Machine-learning estimates, not calculations

c-In2O3, O vacancy paired with interstitial Li
functional: ML-estimated HSE06
complex binding energy with E_F at the conduction band's bottom: -0.02 eV

baddeleyite (ZrO2), vacancy left by a missing O atom and one N atom in an interstitial position on neighbouring sites
functional: ML-HSE06
binding energy (positive if they attract) (v_O(+2) + N_i(+1) → v_O–N_i(+3)): 0.57 eV